Mo8O21 (space group C2, monoclinic) was studied in ML-HSE06, where its estimated band gap equals 0.9 eV.
Within ML-HSE06, NiY2Ge2 (space group C2/m, monoclinic) is found to have an estimated band gap of 0.0 eV.
Within ML-PBEsol, Co17Sc7Ge16 (space group P6/mmm, hexagonal) is found to have a shear modulus of 101 GPa.
Within ML-r2SCAN+rVV10 with HSE06 band edges, Lu2O3(100) [Ia-3] with a CdTe(111)B [F-43m] overlayer is found to have a valence offset (film less substrate) of 2.2 eV.
V6Cr5In4Ga6Co15Ru4 (space group I4mm) was studied in ML-r²SCAN, where its plasma frequency equals 2.0 eV.
An isolated Au solute atom in titanium (space group P6_3/mmc, hexagonal) was studied in ML-r²SCAN, where its heat of solution from its element equals -0.9 eV.
Within ML-r2SCAN with HSE06 band edges, the FeGe–β-Ga2O3(100) interface (remark: this method failed a lab check) is found to have an electron barrier of 0.6 eV.
the junction between β-AlGaO3 and β-Al0.75Ga1.25O3 (substrate: β-Al0.25In0.25Ga1.5O3(−201)) was studied in an ML model of a dielectric-dependent hybrid + spin-orbit coupling (remark: this method failed a lab check), where its electron barrier from the first layer into the second equals -0.2 eV.
N_S in AlGaSrS4 (space group P4/nbm, tetragonal) was studied in ML-DD-RSH-CAM (remark: further charges may be stable), where its transition level above valence band (0/-1) equals 2.1 eV.
Within ML-HSE06 with spin-orbit coupling where it matters, Zn4Bi2As3I5 (space group Pmm2) (carriers: both) is found to have an electron effective mass of 0.21 electron masses.
Within ML-r2SCAN+rVV10, neutral V_In in GeInSe2 (space group R-3m, rhombohedral) (In-rich conditions) is found to have a formation energy of -0.2 eV.
bilayer NiS was studied in ML-r2SCAN+rVV10 (remark: this method failed a lab check), where its work of separation equals 0.45 J/m².
Within ML-r2SCAN with hybrid band edges, amorphous Mg1O0.86N0.1 on monolayer MoTe2 (remark: a learned potential made the glass; this method failed a lab check) is found to have an electron barrier of 2.0 eV.
Neutral V_N in FeMn3N (space group Cmmm, orthorhombic) (N-rich conditions) was studied in ML-r²SCAN, where its formation energy equals 1.8 eV.
amorphous Si63Y22Al15 oxide was studied in ML-r²SCAN (remark: a learned potential made the glass), where its estimated gap with tail states equals 4.7 eV.
Within ML-r2SCAN+rVV10, PbSiO4 (space group I-4) is found to have a formation energy of -1.8 eV per atom.
MgCdSi2P4 (space group Pnn2) was studied in ML-GW (G0W0@r2SCAN), where its estimated band gap equals 2.4 eV.
Within ML-HSE06, Ta on Bi's site in DyBiO3 (space group Ia-3) (remark: further charges may be stable; 4f levels left out) is found to have a transition level above valence band (0/-1) of 3.4 eV.
glassy Te0.56Ta0.26La0.18O2.04 was studied in ML-r2SCAN+rVV10 (remark: a learned potential made the glass), where its density equals 6.2 g/cm³.
ordered Mg0.5Zn0.5GeAs2 (space group I-4, tetragonal) was studied in ML-r²SCAN, where its static dielectric constant equals 14.
Within ML-r2SCAN+rVV10, glassy As0.1Sb0.24Se0.66 (remark: a learned potential made the glass) is found to have a formation energy of -0.1 eV/atom.
V on Li's site in Li4WO5 (space group P-1) (in the growth that favours it most) was studied in ML-r2SCAN with HSE06 band edges (remark: further charges may be stable), where its formation energy with Fermi level in mid gap equals -1.8 eV.
Within ML-r2SCAN+rVV10 with HSE06 band edges, Ia-3d Y3Al5O12(110) on I-42d CdSnP2(100) is found to have a valence offset (film less substrate) of -2.9 eV.
Within ML-r²SCAN, melt-quenched amorphous Ir0.72Co0.17Ni0.11 (remark: a learned potential made the glass) is found to have a formation energy of 0.1 eV/atom.
Within ML-r²SCAN, an amorphous SiO2–HfO2 dielectric stack incorporating a layer of Ca–Eu–O with cation fractions of 75% Ca and 25% Eu (remark: a learned potential made the glass; this method failed a lab check; the HfO2 is largely crystalline) is found to have a threshold shift of -0.77 V.
V_Co migration in CoMg2Br6 (space group P-31m, trigonal) (ion charge: 2, path: the easiest) was studied in ML-r2SCAN+U+rVV10 on a learned potential's paths, where its migration barrier equals 1.1 eV.
Mo(110) on GaN(10−10) (wurtzite structure) was studied in ML-r2SCAN+rVV10 (remark: this method failed a lab check), where its work of separation equals 3.0 J/m².
Within ML-r2SCAN with HSE06 band edges, CaSi on GaN(000-1) (remark: this method failed a lab check) is found to have an electron barrier of 1.2 eV.
RbSi3As3 (space group Pmn2_1, orthorhombic) was studied in ML-r2SCAN+rVV10, where its shear modulus equals 19 GPa.
Within ML-r²SCAN, PtNi2Sb6 (space group P-31m, trigonal) is found to have a phonon-limited resistivity at 300 K of 21 μΩ cm.
amorphous As25Ga12S49Se14 was studied in an ML model of a learned potential, where its density equals 3.4 g/cm³.
Within ML-r²SCAN, Nb6Ni3O11 (space group P-3m1, trigonal) (T = 300 K) is found to have an isotopically pure lattice thermal conductivity of 12 W/(m K).